# Neural-network predictions for materials that may not exist

orthorhombic Ta₂Pd₉Ag (Fddd, orthorhombic) / ML-DFT (r2SCAN) / shear modulus: 80 GPa
monoclinic NbZnCr₂Pt₆ (P2/m, monoclinic) / ML-DFT (r2SCAN) / shear modulus: 92 GPa
orthorhombic N₁₆H₁₆I₂O₁₄Zn₂ (Cmc2₁, orthorhombic) / ML-r²SCAN+rVV10 / shear modulus: 10.4 GPa
monoclinic Ba₃PtBi₃ (C2/m, monoclinic) / ML-r²SCAN+rVV10 / shear modulus: 17.8 GPa
orthorhombic Sb₄SeS₂ (Fddd, orthorhombic) / ML-DFT (r2SCAN) / shear modulus: 12.4 GPa
rhombohedral BaCaYMg₅Pt₃ (R3m, rhombohedral) / ML-DFT (r2SCAN) / shear modulus: 21.5 GPa
tetragonal ZrPd₂P₂ (I4/mmm, tetragonal) / ML-DFT (r2SCAN) / shear modulus: 38.2 GPa
Mg2CdPt3O9 (Fddd) / ML-DFT (r2SCAN) / shear modulus: 60 GPa